Estimates, from a fitted model

Columns: ML-estimated compression modulus [GPa]; ML-estimated volume per atom [Å³ per atom]; ML-estimated thermal conductivity λ [W/(m K)]
BeGa2O4 210 9.2 13.2
Mo3Sb6.6Te0.4 113 22 4.26
R-3 Sn8Ge41 71 24 5.7
NaS3 15.6 23 1.61
HgFe1.2Pt0.8S3 56 20 2.11
Cs2V2SeO9 28.9 18.0 1.20
Ta0.41W0.59B 332 10.6 42.2
Zr3Si 115 20 6.6